Compound & Symmetry & Case & Theory & Remark & Result \\
\hline
Sr$_3$ZrRu$_2$O$_9$ & P6$_3$/mmc & (11$\bar{2}$0) surface plane & ML-r2SCAN & - & work function φ 4.43 eV \\
Ce$_3$Si$_4$ & Immm & - & ML-r2SCAN & - & ħω_p 1.99 eV \\
In$_2$Cu$_4$B$_2$Te$_8$PbS$_2$ & P1 & - & ML-r2SCAN & - & high-frequency relative permittivity 13.3 \\
TiVMo & Imma & (015) surface plane & ML-r2SCAN & - & surface energy per unit area 2.69 J/m² \\
P-4m2 InGaSb2(001) [zincblende (100)] on P4mm BaTiO3(110) & - & - & ML-r2SCAN+rVV10 with HSE06 band edges & - & valence band discontinuity ΔE$_v$ (positive if higher in the film) 3.45 eV \\
Ho$_6$Ni$_{13}$Ga$_3$ & R$\bar{3}$m & - & ML-r2SCAN & - & ħω_p 2.24 eV \\
BN(0001) [P6$_3$/mmc]/MgTe$_2$O$_5$(010) [Pbcn] & - & - & ML-r2SCAN+rVV10 & this method failed a lab check & interfacial work of separation 0.31 J/m² \\
SrAlGaGe2O8 & P21/c & - & ML-r2SCAN & - & B$_0$ 83 GPa \\